Estimated by a model fitted to DFT

HfO2 (space group P21/c), interstitial N atoms [-3], monoclinic
functional: ML-estimated HSE06
activation energy for migration: 2.31 eV

GeO2 (space group P3121), vacancy-mediated carbon diffusion, α-quartz, on O's site, paired with a vacancy of O, charge -2
functional: surrogate r2SCAN
migration enthalpy: 3.56 eV

TiO2 (space group P42/mnm), 0 state of Mn interstitial, rutile
functional: ML-HSE06
long-range migration barrier: 0.81 eV

In2O3 (space group Ia-3), interstitial Se, q = +6, bixbyite
functional: ML-estimated r2SCAN
kinetic barrier to long-range diffusion: 1.95 eV

ZnS (space group F-43m), vacancy-mediated Hf diffusion, zinc-blende, on Zn's site, paired with a vacancy of Zn, charge -1
functional: surrogate HSE06
hopping barrier for long-range diffusion: 1.62 eV

SiC (space group F-43m), F_C bound to a nearest-neighbour C vacancy in charge state 0, 3C
functional: estimated r2SCAN
activation energy for migration: 3.94 eV

Ta (space group Im-3m), Hf_Ta–V_Ta pair, bcc
functional: surrogate r2SCAN
kinetic barrier to long-range diffusion: 1 eV

scandia (space group Ia-3, No. 206), vanadium interstitial migration, bixbyite, q = +2
functional: ML-estimated r2SCAN
migration barrier: 2.33 eV

ZnO (space group P63mc), Ba migration by the vacancy mechanism, wurtzite, on Zn's site, paired with a vacancy of Zn, charge -2
functional: ML-HSE06
activation energy for migration: 1.69 eV

SnO2 (space group P42/mnm), Mo in interstitial configuration in charge state +1, rutile
functional: ML-r2SCAN
activation energy for migration: 1.27 eV

ZrSiO4, interstitial Ca with charge +2, zircon-type
functional: ML-estimated r2SCAN
activation energy for migration: 0.27 eV

WSe2, interstitial Zr in the +4 charge state, bulk 2H
functional: ML-estimated r2SCAN
migration barrier: 1.58 eV

Al2O3 (space group R-3c), vacancy-mediated Te diffusion, corundum, on O's site, paired with a vacancy of O, charge -2
functional: ML-estimated HSE06
migration enthalpy: 5.19 eV

β-Ga2O3, Li_Ga–V_Ga complex, q = -5
functional: estimated HSE06
migration barrier: 1.6 eV

BN, I(i) in charge state +3, hexagonal
functional: surrogate HSE06
activation energy for migration: 0.81 eV

BeO, interstitially diffusing S, q = -2, wurtzite
functional: ML-HSE06
long-range migration barrier: 2.4 eV